At the ML-r2SCAN meta-GGA level, GdCoSi2 [Cmcm] shows a resistivity ρ at 300 K of 30 μΩ·cm.
At the ML-r²SCAN and HSE06 level, ZrNb2WMoO13 [Pm] shows an optical dielectric constant of 4.3.
According to ML-r2SCAN meta-GGA, TaTi2Co8Ir [P-6m2] has a ΔH_f of -0.2 eV per atom.
According to ML-r2SCAN meta-GGA, amorphous silicon lanthanum aluminum oxide (Si0.45La0.41Al0.14O1.725) (remark: a learned potential made the glass) has a formation energy E_f of -3.3 eV per atom.
According to ML-r²SCAN+rVV10, two-layer GeSb2S4 (remark: this method failed a lab check) has a work of adhesion of 0.30 J/m^2.
According to ML-HSE06 hybrid DFT, Li-site Zr in LiBaSb [P-6m2] (remark: further charges may be stable) has an ε(+/0) − E_v of 0.9 eV.
According to ML-GW (G0W0 from r²SCAN), Dy2SeOTe [Cccm] (remark: 4f levels left out) has an estimated band gap of 2.6 eV.
According to ML-r²SCAN+U, La2V2O7 [Immm] has a ΔH_f of -3.2 eV per atom.